{"formula": "amorphous Zn₂₂.₉Si₁₁.₄Nb₃.₇Ga₂.₉O₅₉.₂", "xc": "ML-r2SCAN+rVV10", "remark": "a learned potential made the glass", "density (d) [g/cm³]": 4.40}
{"formula": "Pt₂Ga₃–GaSb(110) interface", "xc": "ML-r²SCAN", "interface energy [J/m^2]": 0.62}
{"formula": "ordered Ba₀.₇₅Sr₀.₂₅Te₀.₈Se₀.₂", "sg": "P2₁/m, #11", "xc": "ML-r2SCAN+rVV10", "remark": "without LO-TO splitting", "ω_max(Γ) [1/cm]": 159}
{"formula": "Cd(0001) on SiO2(101) (α-cristobalite structure)", "xc": "ML-r2SCAN+rVV10 with HSE06 band edges", "n-SBH [eV]": 3.33}
{"formula": "Fr₂Ge₂Se₇", "sg": "C2/c, #15", "xc": "ML-r2SCAN+rVV10", "remark": "without LO-TO splitting", "ω_max(Γ) [1/cm]": 318}
{"formula": "TiAl₂–AlGaN₂(101̄0) interface", "xc": "ML-r2SCAN with HSE06 band edges", "remark": "this method failed a lab check", "n-SBH [eV]": 1.42}
{"formula": "Al₂As₂Se₆", "sg": "R3, #146", "xc": "ML-r2SCAN+rVV10", "average electron effective mass [m_e]": 0.47}
{"formula": "InAsP (P content 37.5%)/InP heterojunction grown on AlP(001)", "xc": "ML-HSE06 with spin–orbit coupling", "remark": "this method failed a lab check", "conduction band offset (InP relative to InAs₀.₆₂₅P₀.₃₇₅) [eV]": 0.28}
{"formula": "magnesium monosulfide(101̄0) surface", "sg": "P6₃mc, #186", "xc": "ML-r2SCAN+rVV10", "specific surface energy [J/m^2]": 0.73}
{"formula": "HoAs(100) [Fm3̄m] on TiO₂(100) [P4₂/mnm]", "xc": "ML-r2SCAN+rVV10 with HSE06 band edges", "remark": "this method failed a lab check; 4f levels left out", "n-SBH [eV]": 0.41}
{"formula": "BaAg₂VSn", "sg": "Imm2, #44", "xc": "ML-r²SCAN", "enthalpy of formation [eV per atom]": -0.17}
{"formula": "ScOs₂Ga(331) surface", "sg": "Fm3̄m, #225", "xc": "ML-r²SCAN", "specific surface energy [J/m^2]": 1.60}
{"formula": "amorphous Ge₃₁.₄Ta₁.₇O₆₆.₉", "xc": "an ML model of a learned potential", "mass per unit volume [g/cm³]": 3.34}
{"formula": "Hf4CuSi4 on H-terminated diamond(111)", "xc": "ML-r2SCAN with HSE06 band edges", "remark": "this method failed a lab check", "n-SBH [eV]": 4.76}
{"formula": "Nb2PdAl3", "sg": "P63/mmc", "case": "(10-11) surface", "xc": "ML-r²SCAN", "specific surface energy [J/m^2]": 2.30}
{"formula": "K₆Al₂Zn₁₄Bi₃As₅S₁₇", "sg": "Pc, #7", "xc": "ML-r²SCAN", "shear elastic modulus [GPa]": 22.9}